Surrogate-model predictions for real and hypothetical materials (not first-principles results)

| Crystal | Symmetry | Method | Result |
|---|---|---|---|
| Ga2SiGeAu2O10 | Pm | ML-r2SCAN meta-GGA | mean linear thermal expansion at 300 K 5.7 ppm/K |
| BaDyMo4O7 | P1 | ML-r²SCAN+U | formation energy -2.37 eV per atom |
| HfGa3/SiGe(001) | - | ML-r2SCAN meta-GGA | interface energy 1.00 J/m² |
| MgGePtO5 | C2/c | ML-HSE06 hybrid DFT | estimated band gap 2.52 eV |